Estimated by a model fitted to DFT

- α-Al2O3, nearest-neighbor pair of a V_O vacancy and Sn at an Al site: ML-predicted HSE06 (remark: shallow levels aren't counted) transition level above valence band (+3/+1) 2.32 eV
- wurtzite GaN, As_N substitutional defect next to one Hf atom in place of a host Ga atom: ML-estimated HSE06 (remark: shallow levels aren't counted) position of the +2/+1 level above the VBM 0.04 eV
- hexagonal La2O3, complex of Al at a La site and a C_i interstitial: ML-HSE06 binding energy (positive if they attract) (between neutral defects) 1.08 eV
- zinc-blende GaAs, vacancy on the As site beside Sc substituting for Ga: ML-HSE06 (remark: shallow levels aren't counted) ε(+1/-1) − E_V 0.72 eV
- cubic Y2O3 (Ia-3), C_Y-O_i complex: ML-estimated HSE06 complex binding energy with E_F at mid-gap 1.36 eV
- bixbyite In2O3 (Ia-3), Sr_In-Ta_In pair: ML-HSE06 complex binding energy for total charge +1 0.97 eV
- beta-Si3N4, Sn at a Si site beside Ca at a Si site: ML-estimated HSE06 (remark: shallow levels aren't counted) transition level for 0/-1 relative to the VBM 1.43 eV
- 4H-SiC, single Li interstitial next to a single Sn atom replacing C: ML-estimated HSE06 fixed-charge binding energy (q = +1) 0.53 eV
- wurtzite AlN, As on the N sublattice and K on the Al sublattice side by side: ML-HSE06 binding energy (positive if they attract) (As_N(+2) + K_Al(+1) → As_N–K_Al(+3)) 3.59 eV
- zinc-blende ZnSe, nearest-neighbor pair of Ge replacing a Zn atom and C on the Zn site: ML-estimated HSE06 binding energy (positive if they attract) (C_Zn(0) + Ge_Zn(0) → C_Zn–Ge_Zn(0)) 0.77 eV
- monoclinic HfO2, nearest-neighbor pair of the Hf vacancy and substitutional Y on the Hf sublattice: ML-HSE06 (remark: shallow levels aren't counted) transition level above valence band (-3/-5) 2.42 eV
- anatase TiO2, nearest-neighbor pair of interstitial H and Cu replacing a Ti atom: estimated HSE06 (remark: shallow levels aren't counted) 0/-1 level, VBM-referenced 1.69 eV
- zinc-blende InP (F-43m), first-neighbour pair formed by a vacancy on the In sublattice and K substituting for In: surrogate HSE06 (remark: shallow levels aren't counted) transition level above valence band (0/-1) 0.65 eV
- α-quartz SiO2, Cd_Si-Ga_Si pair: surrogate HSE06 (remark: shallow levels aren't counted) transition level above valence band (-1/-2) 2.93 eV
- zinc-blende AlAs, Mg on Al's site next to Mg on Al's site: surrogate HSE06 binding energy (positive if they attract) (Mg_Al(-1) + Mg_Al(-1) → Mg_Al–Mg_Al(-2)) -0.37 eV
- CaF2 (Fm-3m), Sc migration by the interstitial mechanism, fluorite-type, charge +3: estimated r2SCAN energy barrier for diffusion (excluding formation) 2.46 eV